Calculated results with some random noise added

According to approximate HSE06, a defect pair of a substitutional Si impurity at the Hf site and a substitutional La impurity at the Hf site in monoclinic hafnium(IV) oxide (P21/c) (remark: some electrons of La_Hf–Si_Hf(-3) may be the host's own; some electrons of Si_Hf(-2) may be the host's own) has a binding energy (positive if they attract) (La_Hf(-1) + Si_Hf(-2) → La_Hf–Si_Hf(-3)) of 0.3 eV.
At the approximate HSE06 level, a defect pair of a substitutional F impurity at the O site and a substitutional C impurity at the O site in quartz (silicon(IV) oxide) (P3221) (remark: C_O–F_O(-1) has rearranged away from the named sites) shows a binding energy (positive if they attract) (C_O(0) + F_O(-1) → C_O–F_O(-1)) of 5.01 eV.